- interface of InxGa1−xP (x = 0.25) with AlxGa1−xAs (x = 0.25) on a (110) GaAs substrate: ML-HSE06 + spin-orbit coupling (remark: this method failed a lab check) CBO (Al0.25Ga0.75As relative to In0.25Ga0.75P) -0.03 eV
- interface of GaAs with In0.1875Al0.5625Ga0.25As on a (001) Si0.5Ge0.5 substrate: ML-HSE06 + spin-orbit coupling (remark: this method failed a lab check) CBO (In0.1875Al0.5625Ga0.25As relative to GaAs) 0.15 eV
- GaAs0.4375Sb0.5625/Zn0.5625Cd0.4375Se on InP(001): ML-HSE06 + spin-orbit coupling (remark: this method failed a lab check) CBO (Zn0.5625Cd0.4375Se relative to GaAs0.4375Sb0.5625) -0.24 eV
- interface of Si1−xGex (x = 0.28125) with InxGa1−xAs (x = 0.25) on a (110) InP substrate: ML-HSE06 + spin-orbit coupling (remark: this method failed a lab check) CBO (In0.25Ga0.75As relative to Si0.71875Ge0.28125) 0.01 eV
- Al0.5625Ga0.4375As0.3125Sb0.6875/In0.4375Ga0.5625Sb on GaSb(001): ML-HSE06 + spin-orbit coupling (remark: this method failed a lab check) CBO (In0.4375Ga0.5625Sb relative to Al0.5625Ga0.4375As0.3125Sb0.6875) -0.34 eV
- interface of Si1−xGex (x = 0.65625) with Al0.3125Ga0.6875P0.625Sb0.375 on a (110) Ge substrate: ML-HSE06 + spin-orbit coupling (remark: this method failed a lab check) CBO (Al0.3125Ga0.6875P0.625Sb0.375 relative to Si0.34375Ge0.65625) 0.18 eV
- interface of AlAs1−xSbx (x = 0.1875) with AlxGa1−xP (x = 0.25) on a (001) InP substrate: ML-HSE06 + spin-orbit coupling (remark: this method failed a lab check) CBO (Al0.25Ga0.75P relative to AlAs0.8125Sb0.1875) -0.29 eV
- interface of InxGa1−xP (x = 0.4375) with GaP on a (110) AlAs0.25P0.75 substrate: ML-HSE06 + spin-orbit coupling (remark: this method failed a lab check) CBO (GaP relative to In0.4375Ga0.5625P) 0.16 eV
- In0.8125Al0.1875As/Zn0.125Cd0.875Se on Zn0.125Cd0.875Se(001): ML-HSE06 + spin-orbit coupling (remark: this method failed a lab check) CBO (Zn0.125Cd0.875Se relative to In0.8125Al0.1875As) 0.02 eV
- GaAs0.375Sb0.625/GaSb on In0.25Al0.75Sb(001): ML-HSE06 + spin-orbit coupling (remark: this method failed a lab check) CBO (GaSb relative to GaAs0.375Sb0.625) 0.38 eV
- interface of ZnS1−xTex (x = 0.875) with CdS on a (001) InP substrate: ML-HSE06 + spin-orbit coupling (remark: this method failed a lab check) CBO (CdS relative to ZnS0.125Te0.875) -1.24 eV
- interface of ZnxCd1−xSe (x = 0.3125) with Al0.9375Ga0.0625As0.8125Sb0.1875 on a (001) InP substrate: ML-HSE06 + spin-orbit coupling (remark: this method failed a lab check) CBO (Al0.9375Ga0.0625As0.8125Sb0.1875 relative to Zn0.3125Cd0.6875Se) 0.73 eV